Formula	Space group	Method	Vibrational free energy at 200 K [meV per atom]
B10CFeLa4Os	No. 127	ML-DFT-r2SCAN	67.1
ordered Mo2.25W0.75O4	No. 141	ML-r2SCAN+U	57.7